Estimated by a model fitted to DFT

ML-DFT-HSE06 predicts that a S(O)-Ge(In) pair in cubic In₂O₃ has an E_bind (> 0 is attractive) for (Ge(In)-S(O))³⁺ formed from Ge(In)⁺ + S(O)²⁺ of -0.08 eV.
surrogate DFT-HSE06 predicts that Te on S's site next to a vacancy of S in 2H-MoS2 in P63/mmc has an E_bind (> 0 is attractive) for (Te(S)-V(S))⁰ formed from Te(S)⁰ + V(S)⁰ of 0.23 eV.
ML-predicted DFT-HSE06 predicts that a Nᵢ-As(Si) pair in α-quartz SiO₂ has an E_bind (> 0 is attractive) for n-type limit, EF = Ec of -0.42 eV.
ML-DFT-HSE06 gives a N(O)-Ca(Mg) pair in MgO an E_bind (> 0 is attractive) for (Ca(Mg)-N(O))⁻ formed from Ca(Mg)⁰ + N(O)⁻ of -0.04 eV.
ML-DFT-HSE06 gives a Hᵢ-K(Zr) pair in ordered Hf₀.₅Zr₀.₅O₂ in Pc, monoclinic (alloy in an ordered configuration) an E_bind (> 0 is attractive) for (K(Zr)-Hᵢ)⁰ formed from K(Zr)⁻ + Hᵢ⁺ of 0.6 eV.
ML-estimated DFT-HSE06 predicts that a Co(C)-Ag(Si) pair in 3C-SiC in F4̄3m, cubic has an E_bind (> 0 is attractive) for neutral pair from neutral constituents of 3.69 eV.
ML-estimated DFT-HSE06 gives P on La's site next to interstitial K in hexagonal La2O3 in P-3m1 an E_bind (> 0 is attractive) for (P(La)-Kᵢ)³⁻ formed from P(La)³⁻ + Kᵢ⁰ of 1.41 eV.
ML-predicted DFT-HSE06 gives a V(N)-V(N) pair in AlN an E_bind (> 0 is attractive) for n-type limit, EF = Ec of 0.53 eV.